# Surrogate-model predictions (not first-principles results)

Crystal & Symmetry & Functional & Remark & Result \\
\hline
Sr7Zn2Sb4P2 & Cmc21 & ML-r²SCAN+rVV10 & without LO-TO splitting & ω$_{max}$(Γ) 281 cm-1 \\
monolayer MoSi2N4 on Bi(0001) & - & ML-r²SCAN+rVV10 with HSE06 band edges & this method failed a lab check & barrier height Φ$_{Bn}$ 0.30 eV \\